Surrogate-model predictions for materials that may not exist.

With ML-r²SCAN+rVV10, we obtain for a-Se₄₂Sn₃₁Sb₂₇ (remark: a learned potential made the glass) a formation energy of -0.16 eV/atom.